# Machine-learning estimates for possibly hypothetical materials (not simulated directly)

ML-r2SCAN gives Sr2PaF11 [Ibam] (remark: without LO-TO splitting) a maximum zone-center phonon frequency (no LO-TO splitting) of 586 cm⁻¹.
ML-r2SCAN gives magnesium metaborate [P21/c] (remark: without LO-TO splitting) a maximum zone-center phonon frequency (no LO-TO splitting) of 1191 cm⁻¹.
ML-r2SCAN predicts that InSnPd3Pt3 [Pm-3m] (remark: without LO-TO splitting) has a maximum zone-center phonon frequency (no LO-TO splitting) of 189 cm⁻¹.
ML-r2SCAN+rVV10 gives CoSn4GePS7 [P21] (remark: without LO-TO splitting) a maximum zone-center phonon frequency (no LO-TO splitting) of 414 cm⁻¹.
ML-r2SCAN+rVV10 predicts that NaAg2ErI6 [C2] (remark: without LO-TO splitting) has a maximum zone-center phonon frequency (no LO-TO splitting) of 159 cm⁻¹.
ML-r2SCAN predicts that Ga9B3As8P4 [P1] (remark: without LO-TO splitting) has a maximum zone-center phonon frequency (no LO-TO splitting) of 690 cm⁻¹.
ML-r2SCAN+rVV10 predicts that Rb3Al2CdBi3P2 [C2] (remark: without LO-TO splitting) has a maximum zone-center phonon frequency (no LO-TO splitting) of 406 cm⁻¹.
ML-r2SCAN0 predicts that Al3OF7 [C2] (remark: without LO-TO splitting) has a maximum zone-center phonon frequency (no LO-TO splitting) of 828 cm⁻¹.